Surrogate-model predictions

SiTe2(01-11) on top of CaPdF6(11-20) / ML-estimated r2SCAN+rVV10 (remark: this method failed a lab check: work of separation) / separation work: 1.37 J/m2
CoB(210) on top of Rh(100) / ML-estimated r2SCAN+rVV10 / separation work: 4.63 J/m2
HfSe3(001) on top of K2HgO2(001) / ML-estimated r2SCAN+rVV10 / separation work: 0.28 J/m2
TiB(101) on top of FeBO3(0001) / ML-estimated r2SCAN+rVV10 (remark: this method failed a lab check: work of separation) / separation work: 3.65 J/m2
Pm-3m LaZn(110) on Fm-3m La(110) / ML-estimated r2SCAN+rVV10 / separation work: 1.83 J/m2
CaAg(010) on top of TbZn(110) / ML-estimated r2SCAN+rVV10 / separation work: 1.52 J/m2
Zr5Te6(11-20) on top of Li(110) / ML-estimated r2SCAN+rVV10 / separation work: 1.35 J/m2
Pm-3m TiTc(110) on P-31m CaSb2O6(10-11) / ML-estimated r2SCAN+rVV10 (remark: this method failed a lab check: work of separation) / separation work: 3.12 J/m2
Zr(0001) on top of LaYO3(100) / ML-estimated r2SCAN+rVV10 (remark: this method failed a lab check: work of separation) / separation work: 2.02 J/m2
TaIrTe4(001) on top of YGe(010) / ML-estimated r2SCAN+rVV10 / separation work: 1.15 J/m2
Xe(100) on top of ZnSe2(110) / ML-estimated r2SCAN+rVV10 / separation work: 0.19 J/m2
KTaO3(110) on top of KI(110) / ML-estimated r2SCAN+rVV10 / separation work: 0.55 J/m2
Pt2Ge3(001) on top of AlInN2(010) [wurtzite (10-10)] / ML-estimated r2SCAN+rVV10 (remark: this method failed a lab check: work of separation) / separation work: 2.91 J/m2
Ti3InN(110) on top of Zn2SnO4(010) [spinel (110)] / ML-estimated r2SCAN+rVV10 (remark: this method failed a lab check: work of separation) / separation work: 5.23 J/m2
FeAl3Si2(110) on top of KNO3(11-20) / ML-estimated r2SCAN+rVV10 (remark: this method failed a lab check: work of separation) / separation work: 0.73 J/m2
Ti5Al2C3(0001) on top of orthorhombic CsPbBr3(010) / ML-estimated r2SCAN+rVV10 (remark: this method failed a lab check: work of separation) / separation work: 2.11 J/m2
Fe3Al2Si4(001) on top of ScTe(10-10) / ML-estimated r2SCAN+rVV10 / separation work: 1.32 J/m2
RuAl(110) on top of CuInSe2(110) / ML-estimated r2SCAN+rVV10 (remark: this method failed a lab check: work of separation) / separation work: 1.9 J/m2
Zr(10-10) on top of AgScO2(01-12) / ML-estimated r2SCAN+rVV10 (remark: this method failed a lab check: work of separation) / separation work: 3.13 J/m2
Fm-3m Pd(111) on C2/m NbTe2(10-1) / ML-estimated r2SCAN+rVV10 / separation work: 1.61 J/m2
YH2(111) on top of CdTe(111)A / ML-estimated r2SCAN+rVV10 (remark: this method failed a lab check: work of separation) / separation work: 0.78 J/m2
SrV2O6(100) on top of V2O5(001) / ML-estimated r2SCAN+rVV10 / separation work: 0.3 J/m2
Bi(01-12) on top of LuPO4(110) / ML-estimated r2SCAN+rVV10 (remark: this method failed a lab check: work of separation) / separation work: 0.29 J/m2
TaNi3(100) on top of AuZn(111) / ML-estimated r2SCAN+rVV10 / separation work: 3.21 J/m2